Machine-learning estimates, not calculations

CuSe2 (101) (Pnnm)/Co2FeAl (100) (Fm-3m) interface by estimated r²SCAN+rVV10 → work of separation 3.2 J/m²